ML estimates for materials that may not exist (not first-principles results):

According to ML-r²SCAN+rVV10, h-BN monolayer on a Ca2N electrode has a work of adhesion W_adh for rigid separation of 0.4 J m⁻². At the ML-r²SCAN+rVV10 level, C8H7Co2O6P (Cc) shows a shear elastic modulus of 13 GPa. According to ML-r2SCAN, Ba7ZnRh16O48 (P31m) has an incompressibility of 83 GPa. At the ML-r²SCAN+rVV10 level, a (0001) slab of Pb3Ac2Te2S4 (R-3m) shows an IP of 6.0 eV. According to ML-r²SCAN+rVV10 with HSE06 band edges, Fm-3m Ag(111) on R-3m B6P(10-11) (remark: this method failed a lab check) has an n-SBH of 1.7 eV. At the ML-r²SCAN+rVV10 with HSE06 band edges level, Ti(0001) deposited on CaWO4(001) shows an n-SBH of 1.1 eV. At the ML-r²SCAN+rVV10 with HSE06 band edges level, GeSe monolayer on a Ni(100) electrode (remark: this method failed a lab check) shows an n-SBH of 0.8 eV. According to ML-r²SCAN+rVV10, the (101) surface of K2NbCl6 (P4/mnc) has an IP of 4.7 eV. According to ML-r²SCAN+rVV10, PbMnGa4S8 (P-4) (at 300 K) has an isotopically pure lattice thermal conductivity of 1.8 W m⁻¹ K⁻¹. According to ML-r2SCAN, Zr4(PO4)3 (P-1) has an electron band mass of 5 mₑ. According to ML-r²SCAN+rVV10, YTiSr (P4/nmm) has a shear elastic modulus of 16 GPa. According to ML-r2SCAN, a neutral N vacancy in ScAlZr2N2 (P63/mmc) (N-rich) has an energy of formation of 4.6 eV. According to ML-r2SCAN, Ca5Mg5Cu2O12 (P-1) (remark: without LO-TO splitting) has a maximum zone-center phonon frequency (no LO-TO splitting) of 609 cm⁻¹. At the ML-r2SCAN level, KTl2CuO2 (Pnnm) (remark: without LO-TO splitting) shows a maximum zone-center phonon frequency (no LO-TO splitting) of 599 cm⁻¹. At the ML-r²SCAN+rVV10 level, amorphous Ge27S60Te13 (remark: a learned potential made the glass) shows a Young's modulus (Y) of 15 GPa. At the ML-r2SCAN level, crystalline Pt3HfC4/amorphous HfO2, with 4.5 O/nm² at the interface (remark: a learned potential made the glass) shows a work of adhesion W_ad for rigid separation of 3.3 J m⁻². According to ML-r²SCAN+rVV10, Mn57Co29Si14 metallic glass (2.527 g/cm3) (remark: a learned potential made the glass) has a formation energy relative to the pure elements of 0.1 eV atom⁻¹. According to ML-r²SCAN+rVV10, TaOBr2 (C2/m) has a total (electronic + ionic) dielectric constant of 15. At the ML-r²SCAN+rVV10 level, BaCa2(GeO3)2F2 (R-3m) shows a formation energy per atom of -3.0 eV atom⁻¹. At the ML-r²SCAN+rVV10 level, a-In2O3-P2O5-Nb2O5 (molar ratio 65:18:17) (remark: a learned potential made the glass) shows a Young's modulus (Y) of 88 GPa. At the ML-r²SCAN with HSE06 band edges level, a cobalt vacancy defect in V2Co4O11 (C2/c) (remark: further charges may be stable) shows a (−/0) charge transition level above the VBM of 1.1 eV. According to ML-r²SCAN+rVV10 on a learned potential's paths, Sc(i) migration in fcc scandium (path: the easiest) has an activation energy for migration of 0.2 eV. According to ML-HSE06 with spin–orbit coupling, the InP–HgS heterointerface, pseudomorphic on InP0.75Sb0.25(001) (remark: this method failed a lab check) has a valence-band edge of InP above that of HgS of 0.1 eV. According to ML-r2SCAN, Sr10Ca4HfGa12Co5 (P3m1) has a shear elastic modulus of 19 GPa. According to ML-r2SCAN, Na14Si9SnS27 (R-3m) has a formation energy per atom of -1.1 eV atom⁻¹. According to ML-r2SCAN, largely disordered LaW on amorphous Al2O3 (remark: a learned potential made the glass) has a work of adhesion W_ad for rigid separation of 3.5 J m⁻². According to ML-r²SCAN with HSE06 band edges, the Ge(110)–YSi interface (remark: this method failed a lab check) has an n-SBH of 0.6 eV. According to ML-r²SCAN+rVV10 with HSE06 band edges, Fe(110) deposited on LaGaO3(120) has an n-SBH of 2.1 eV. According to ML-r2SCAN, LaTi2Zn4 (P42/mnm) has a shear elastic modulus of 40 GPa. According to ML-r2SCAN, Ca in dilute solid solution in titanium (P63/mmc) has an enthalpy of solution from the pure element of 2.2 eV. According to ML-r2SCAN, TlUO3F (P-1) (at 300 K) has an isotopically pure lattice thermal conductivity of 1.1 W m⁻¹ K⁻¹. According to ML-r²SCAN+rVV10, Mg2Fe4Sb3As5Se6 (P1) has an effective mass of a hole (m*_h) of 5 mₑ.